## Hg0.6875Zn0.1875Cd0.125S0.0625Te0.9375/MgSe0.125Te0.875 on CdSe0.625Te0.375(001)
ML-HSE06+SOC results
remark: this method failed a lab check
hole barrier from the first layer into the second: 1.04 eV

## RuB2 contact on CdS(0001)
ML-r2SCAN meta-GGA results
interface energy: 1.43 J/m²

## monoclinic GaZnAgSe3 (Cm), Cr(Zn) center, in the growth environment that most promotes this defect
ML-r2SCAN+rVV10 with HSE06 band edges results
remark: further charges may be stable
formation energy with Fermi level in mid gap: 0.98 eV

## TaGa3 (P42/mmc), (110) surface
ML-r2SCAN meta-GGA results
surface energy: 1.31 J/m²

## a-As4Sb6S90 (at.%)
ML-r2SCAN+D3 results
remark: a learned potential made the glass
formation energy: 0.02 eV/atom

## hexagonal WS2 (P63/mmc), vanadium atom occupying a W lattice site, in the growth environment that most promotes this defect
ML-r2SCAN+rVV10 with HSE06 band edges results
remark: further charges may be stable
formation energy with Fermi level in mid gap: -0.40 eV

## amorphous SiO2/HfO2 with an oxide layer of 75% Cs and 25% Y
ML-r2SCAN meta-GGA results
remark: a learned potential made the glass; this method failed a lab check; the HfO2 is largely crystalline
threshold shift: -1.790 V

## tetragonal Al4V2Ta (I4/mmm)
ML-r2SCAN meta-GGA results
plasma frequency: 2.40 eV

## triclinic BiSrBaSbO6 (P-1)
ML-HSE06 hybrid DFT results
electronic permittivity: 4.56

## YPt2 on AlN(10-10)
ML-r2SCAN meta-GGA results
interface energy: 1.58 J/m²

## triclinic In2(Zr2H6)F8·2H2O (P-1)
ML-r2SCAN+rVV10 results
remark: without LO-TO splitting
highest zone-center phonon: 3596 cm⁻¹

## trigonal ZnSbTaO6 (P-31c)
ML-r2SCAN meta-GGA results
static dielectric constant: 22.3

## orthorhombic RaH2F4 (Fddd)
ML-r2SCAN meta-GGA results
bulk modulus: 37.8 GPa

## La2AgBiO5 (Pnma)
ML-r2SCAN meta-GGA results
electron effective mass: 1.56 electron masses

## rhombohedral Cu2RhSr (R-3m), neutral V(Rh) center, Rh-rich
ML-r2SCAN meta-GGA results
formation energy: 0.78 eV

## a-(Al2O3)0.455(SiO2)0.374(K2O)0.171
ML-r2SCAN+rVV10 results
remark: a learned potential made the glass
Young's modulus: 69 GPa

## cubic Rh3Pd3Mg (Pm-3m)
ML-r2SCAN meta-GGA results
formation energy: -0.13 eV per atom

## rhombohedral GaZnAsTe(11-20) slab (R3m)
ML-r2SCAN+rVV10 results
ionization energy: 5.26 eV

## In0.1875Al0.8125Sb/Al0.25Ga0.75As0.5Sb0.5 on In0.3125Ga0.6875As(001)
ML-HSE06+SOC results
remark: this method failed a lab check
hole barrier from the first layer into the second: 0.32 eV

## NbSi2 contact on β-Ga2O3(-201)
ML-r2SCAN with HSE06 band edges results
remark: this method failed a lab check
electron barrier: 0.03 eV

## a-Ta54Si18Sb28 (at.%)
ML-r2SCAN+rVV10 results
remark: a learned potential made the glass
Young's modulus: 117 GPa

## monoclinic AgNi4 (C2/m)
ML-r2SCAN meta-GGA results
plasma frequency: 5.70 eV

## tetragonal MoVAlO6 (P42nm)
ML-GW (G0W0@r2SCAN) results
estimated band gap: 1.09 eV

## orthorhombic FeInCd2O5 (Cmc21)
ML-r2SCAN meta-GGA results
static dielectric constant: 17.1